Approximate values: calculated results with some random noise added.

Density functional theory with approximate HSE06 + SOC puts the hole barrier from the first layer into the second for the CdS/HgxCd1−xS (x = 0.6875) heterojunction on a (001) InP substrate at -0.31 eV.
Applied to diffusion of the N_{O}-V_{O} complex in beryllia (P63mc, wurtzite, charge state -1) (remark: At the highest saddle the closed shell isn't the lowest electronic state), approximate r²SCAN gives the upper bound on the migration barrier (in all three dimensions) as about 6.0 eV.
The approximate HSE06 value of the migration barrier (in all three dimensions) for diffusion of the La_{B}-V_{B} complex in boron nitride (F-43m, zinc-blende, charge state -3) is about 5.13 eV.
The value we adopt for the approximate r2SCAN with HSE06 band edges hole barrier of a film of LaIr5 on N-terminated diamond(100) (remark: this method failed its lab check) is 2.4 eV.
